Machine-learning estimates, not calculations

## orthorhombic Si2N2O, nearest-neighbour pair of one Cl atom in place of a host O atom and the As-on-O substitution
estimated HSE06 results
charge-conserving binding energy for As_O(-1) + Cl_O(-1) → As_O–Cl_O(-2): -0.1 eV

## crystalline InGaZnO4, with Ga and Zn ordered in rows, K on Zn's site next to Y on Ga's site
ML-estimated HSE06 results
pair binding energy at total charge +1: 0.21 eV

## germanium, Y at a site normally held by Ge paired with an interstitial O atom at nearest-neighbour distance
estimated HSE06 results
binding energy of the pair in charge state -1: 0.42 eV

## polar orthorhombic HfO2 (Pca21), N_O substitutional defect and one Te atom in place of a host O atom side by side
surrogate HSE06 results
binding energy (positive if they attract) (between neutral defects): 0.66 eV

## 4H-SiC (P63mc), Si_C-Co_i pair
ML-estimated HSE06 results
energy gain upon Si_C(0) + Co_i(-1) → Si_C–Co_i(-1): 0.42 eV

## hexagonal La2O3, Fe on the La site beside a C_O substitution
surrogate HSE06 results
binding energy (attraction positive) for C_O(+1) + Fe_La(-1) → C_O–Fe_La(0): 1.99 eV

## quartz-type GeO2, single B atom replacing Ge immediately neighbouring Zn occupying one Ge site
ML-HSE06 results
binding energy (positive if they attract) (B_Ge(-1) + Zn_Ge(-2) → B_Ge–Zn_Ge(-3)): -1.21 eV

## monoclinic ZrO2, Ta_Zr-Fe_i complex
surrogate HSE06 results
binding energy with pair and constituents neutral: 0.26 eV

## α-quartz SiO2, Ca_Si substitution next to an extra, interstitial K atom
estimated HSE06 results
binding energy associated with Ca_Si(-1) + K_i(+1) → Ca_Si–K_i(0): 1.93 eV

## zinc-blende BAs, complex of Mg substituting for B and a Re_B substitution
ML-estimated HSE06 results
binding energy with pair and constituents neutral: 1.68 eV

## β-Ga2O3, one Li atom in place of a host Ga atom directly beside a single Cd atom replacing Ga
surrogate HSE06 results
binding energy in the neutral charge state: 1.13 eV

## α-Al2O3 (R-3c), complex of C at an O site and Li at an Al site
surrogate HSE06 results
defect-pair binding energy for C_O(+4) + Li_Al(-2) → C_O–Li_Al(+2): 4.55 eV

## bixbyite Sc2O3, 1NN complex of substitutional Al on the Sc site with a vacancy left by a missing O atom
ML-HSE06 results
energy gain upon Al_Sc(0) + v_O(+2) → Al_Sc–v_O(+2): 0.66 eV

## diamond (C), Ni_C-Si_C pair
estimated HSE06 results
fixed-charge binding energy for Ni_C(-2) + Si_C(0) → Ni_C–Si_C(-2): -0.28 eV

## beta-Si3N4, B on Si's site next to Sn on Si's site
estimated HSE06 results
binding energy for B_Si(-1) + Sn_Si(-2) → B_Si–Sn_Si(-3): -0.59 eV

## wurtzite GaN, interstitial H next to interstitial Li
ML-estimated HSE06 results
binding energy (positive if they attract) (Fermi level at the valence band's top): -0.23 eV